{"compound": "amorphous Si–Al–O–N (31.1 at.% Si, 5.5 at.% Al, 49.5 at.% O and 14 at.% N)", "method": "an ML model of a learned potential", "mass per unit volume [g/cm³]": 2.50}
{"compound": "amorphous GaAsSe (atomic ratio Ga:As:Se = 10:57:33)", "method": "an ML model of a learned potential", "mass per unit volume [g/cm³]": 4.55}